Estimates from a network trained on simulations for known or invented materials (not calculations):

Calculations on KPaO$_3$ (Pm-3m) with ML-HSE06 yield an estimated E$_g$^dir (with SOC) of 4.81 eV.
With ML-r²SCAN+U, we obtain for Rb$_2$FeF$_5$ (Pnma) a F$_{vib}$(1000 K) of -362 meV atom⁻¹.